Estimated by a model fitted to DFT

At the estimated HSE06 level, C on Al's site next to interstitial Be in α-Al2O3 in R-3c shows a binding energy, neutral complex from neutral partners of 5.01 eV.
According to ML-HSE06, S on C's site next to interstitial Cu in 4H-SiC has a binding energy of the +3 complex of -0.88 eV.
At the surrogate HSE06 level, the first-neighbour pair formed by one Si atom in place of a host B atom and the Sc_B substitutional defect in bulk hexagonal BN (remark: shallow levels aren't counted) shows a thermodynamic 0/-1 level above the valence band of 3.72 eV.
At the estimated HSE06 level, the Re_In-V_In complex in ZB InP shows a binding energy of the 0 complex of 1.23 eV.